Estimates for ideal, clean interfaces

We ran estimated r²SCAN+rVV10 on I4/mmm TiAl3(112) on Pm-3m SmRh(110) and found that its interfacial work of separation is 2.88 J m-2.

We ran estimated r²SCAN+rVV10 on a HfTe₂(0001)/VIr₃(111) stack and found that its interfacial work of separation is 1.16 J m-2.

We ran estimated r²SCAN+rVV10 on Cmcm ScGe(010) on R-3 Pd20Te7(01-12) and found that its interfacial work of separation is 2.56 J m-2.

When a CrB₄(001)/Cu₃Ge(100) stack is calculated with estimated r²SCAN+rVV10, the interfacial work of separation is 3.54 J m-2.

We ran estimated r²SCAN+rVV10 on P63/mmc Ti2AlC(0001) on Pm-3m SrTl(100) and found that its interfacial work of separation is 2.62 J m-2.

When a hexagonal La(0001)/Zr₂Ni(101) stack is calculated with estimated r²SCAN+rVV10, the interfacial work of separation is 2.47 J m-2.

When a Mo₃Si(100)/Nb₅Ge₃(110) stack is calculated with estimated r²SCAN+rVV10, the interfacial work of separation is 4.61 J m-2.

When P21/c LaVO4(001) on R-3m RbLuO2(10-14) is calculated with estimated r²SCAN+rVV10, the interfacial work of separation is 0.87 J m-2.

We ran estimated r²SCAN+rVV10 on P42/nmc Nb4O5(100) on P21/c NdCuS2(001) (remark: this method failed a lab check: work of separation) and found that its interfacial work of separation is 1.87 J m-2.

When a RuAl(100)/Sb(0001) stack is calculated with estimated r²SCAN+rVV10, the interfacial work of separation is 3.63 J m-2.

When a CaAgP(10-10)/cubic GeTe(100) stack is calculated with estimated r²SCAN+rVV10, the interfacial work of separation is 1.24 J m-2.

We ran estimated r²SCAN+rVV10 on a Hf₃Si₂(100)/MgI₂(0001) stack (remark: this method failed a lab check: work of separation) and found that its interfacial work of separation is 0.44 J m-2.

We ran estimated r²SCAN+rVV10 on P4/mmm TiAlN2(001) [rock salt (100)] on Fd-3m MgIn2S4(100) (remark: this method failed a lab check: work of separation) and found that its interfacial work of separation is 1.33 J m-2.

We ran estimated r²SCAN+rVV10 on Pd(001) on B2O3(01−11) (trigonal boria structure) (remark: this method failed a lab check: a work of adhesion's change between two substrates) and found that its interfacial work of separation is 0.5 J m-2.

When Pa-3 PdAs2(110) on I-42m Cu2CdGeSe4(001) is calculated with estimated r²SCAN+rVV10 (remark: this method failed a lab check: work of separation), the interfacial work of separation is 0.61 J m-2.

We ran estimated r²SCAN+rVV10 on a Mo₃Ge(100)/Nb(100) stack and found that its interfacial work of separation is 4.61 J m-2.